Machine-learning estimates for materials that may not exist (not simulated directly)

Calculations on crystalline Ta3Ru on amorphous HfO2 with ML-DFT (r2SCAN) (remark: a learned potential made the glass; this method failed a lab check) yield an effective work function of the metal on the dielectric of 3.9 eV.
With ML-r2SCAN+rVV10, we obtain for a-B12C51H18Si19 (density 1.778 g/cm³) (remark: a learned potential made the glass) an energy of formation ΔE_f of 0.3 eV atom⁻¹.
With ML-r2SCAN+rVV10, we obtain for Ba8Cu3In4N5 (Immm) a Drude plasma frequency of 2.1 eV.
Calculations on Sc5AsS4 (C2/m) with ML-DFT (r2SCAN) yield a formation energy of -2.0 eV atom⁻¹.
With ML-r2SCAN+rVV10, we obtain for a-Ge21Si41Se38 (at.%) (remark: a learned potential made the glass) a tensile modulus of 49 GPa.
With ML-DFT (r2SCAN), we obtain for KPCl6(100) surface (Fm-3m) (from the bulk band edges) a VBM depth below vacuum of 6.9 eV.
With ML-DFT (r2SCAN), we obtain for the a-SiO2/a-HfO2 heterostructure with a ternary oxide interlayer of 75 cation% Dy and 25 cation% U (remark: a learned potential made the glass; this method failed a lab check; the HfO2 is largely crystalline) a threshold-voltage change (ΔV_TH) of -0.26 V.
Calculations on the In–Sn antisite pair in HoInSn (Cmcm) (charge: 0) with ML-DFT (r2SCAN) yield a site-exchange energy for two neighboring atoms of 0.4 eV.
With ML-DFT (r2SCAN), we obtain for K6LuGaAs4 (P1) a hole mass of 4 m_0.
Calculations on In0.1875Ga0.8125P/Si0.09375Ge0.90625 on GaAs(001) with ML-HSE06 + spin-orbit coupling (remark: this method failed a lab check) yield a CBO (Si0.09375Ge0.90625 relative to In0.1875Ga0.8125P) of -0.2 eV.
Calculations on Cr4Si3(11-3) surface (P2/m) with ML-DFT (r2SCAN) yield an electron work function of 4.5 eV.
With ML-DFT (r2SCAN), we obtain for Te7AuS7 (P42/mnm) an elastic shear modulus of 7 GPa.
Calculations on RbLiCa2Hf2Se3S4 (P-1) with ML-DFT (r2SCAN) yield a conduction-band effective mass of 0.7 m_0.
With ML-r2SCAN+U+rVV10, we obtain for Ga3(HNO4)(H2NO4)(OH)6·6H2O (P1) a bulk modulus of 35 GPa.
Calculations on Ag3FeOs2O9 (P1) with ML-r2SCAN+U yield a Drude plasma frequency of 0.9 eV.
With ML-r2SCAN+rVV10, we obtain for CsCu7Sn8 (P-3m1) an elastic shear modulus of 27 GPa.
With ML-r2SCAN with HSE06's shift, we obtain for a-La2O3–BaO (48.1 mol% La2O3, 51.9 mol% BaO) (remark: a learned potential made the glass; this method failed a lab check) a predicted Tauc band gap of 4.4 eV.
Calculations on amorphous Si56Se40In4 oxide with ML-r2SCAN+rVV10 (remark: a learned potential made the glass) yield an energy of formation ΔE_f of -2.2 eV atom⁻¹.
With an ML model of the study of adsorption in HSE06+D4 (starting from r2SCAN's structures), we obtain for CuGeTeSe(0001) surface (R3m) a ΔE_H* (HSE06+D4) of -0.1 eV.
With ML-r2SCAN+rVV10, we obtain for the C2/m NbAs2 (20-1)/P63/mmc NiAs (10-11) interface (remark: this method failed a lab check) an interfacial work of separation of 2.1 J m-2.
Calculations on amorphous Si50Ru37Zr13 oxide with ML-r2SCAN with HSE06's shift (remark: a learned potential made the glass; this method failed a lab check) yield a predicted Tauc band gap of 3.9 eV.
Calculations on Lu6Th2V5Re3Ge32 (Pnnm) with ML-DFT (r2SCAN) yield an elastic shear modulus of 87 GPa.
Calculations on a-Ge15As35Te19Se31 (at.%) with an ML model of a learned potential yield a density ρ of 4.6 g/cm3.
Calculations on amorphous Si96Y4 oxide with ML-DFT (r2SCAN) (remark: a learned potential made the glass) yield a per-atom formation energy of -2.9 eV atom⁻¹.